Surrogate-model predictions for materials that may not exist (not calculations).

Ge3Se8Te [R-3m]
functional: ML-r2SCAN+rVV10
F_vib(200 K): -3.0 meV per atom

tantalum(V) oxide (Ta2O5) [C2/c], Te at the O position, in the growth that favours it most
functional: ML-r2SCAN with HSE06 band edges
remark: further charges may be stable
energy of formation for net charge +2 with the electron chemical potential at the VBM: -3.10 eV

B2Ba4NbO12V [P4nc]
functional: ML-r2SCAN
F_vib(200 K): 59.6 meV per atom

In0.4375Ga0.5625As0.625P0.375/GaP1−xSbx (x = 0.5625) heterojunction on GaAs(001)
functional: ML-HSE06 + spin-orbit coupling
estimated E_g(first layer): 1.19 eV

KMgPS4 [P21/m]
functional: ML-r2SCAN+rVV10
mass per unit volume: 2.27 g/cm^3

Au3Ba8Ga5N5 [P-3m1]
functional: ML-r2SCAN+rVV10
mass per unit volume: 6.80 g/cm^3

Li5VO4 [P-1]
functional: ML-r2SCAN+U shifted to the HSE06 gap
α_dir(589 nm): 0.0 per μm

Bi2SeZn [I-42d]
functional: ML-r2SCAN+rVV10
remark: probably metallic, and in good metals electrons carry most of the heat
minimum phonon thermal conductivity: 0.305 W/m-K

amorphous Ta78Ge12Ti10 oxide
functional: ML-r2SCAN with HSE06's shift
remark: a learned potential made the glass; this method failed a lab check
RI at 633 nm: 2.079

Ga7P8Sc [F-43m]
functional: ML-r2SCAN
estimated hydrostatic deformation potential of the gap (dE_g/dlnV): 0.30 eV

Li3NaO6Ru2 [C2/m]
functional: ML-r2SCAN
B/G: 1.68

Al4Cs3Na9O12 [P1]
functional: ML-r2SCAN
mean atomic volume: 15.2 Å^3/atom

BrNa3Te [Pm-3m]
functional: ML-r2SCAN shifted to the HSE06 gap
direct absorption onset at α = 1 μm⁻¹: 3.13 eV

C3Eu2Na3O9 [Amm2]
functional: ML-r2SCAN shifted to the HSE06 gap
Abbe number V_d: 15.6

LaNiZn [I41md]
functional: ML-r2SCAN
worst-axis ρ_0λ: 20.8 ×10⁻¹⁶ Ω m²

CoO8TlW2 [C2/c]
functional: ML-DD-r2SCANH with spin-orbit coupling
difference between the lowest direct and fundamental band gaps (E_dir − E_g) in DD-r2SCANH: 0.046 eV